At the ML-r²SCANh level, Ca₄Se₁₅TeZn₁₂ in Cm, #8 shows a formation enthalpy of -1.2 eV per atom.
According to ML-r²SCAN+rVV10, BBaBiSe₄ in C2/m, #12 has a formation enthalpy of -0.9 eV per atom.